{"formula": "WSb", "sg": "#65", "xc": "ML-PBEsol+SOC", "electron-phonon resistivity at 300 K [μΩ-cm]": 34.2}
{"formula": "RbGa(CO3)(OH)2", "sg": "#63", "xc": "ML-r2SCAN meta-GGA", "static εr": 6.16}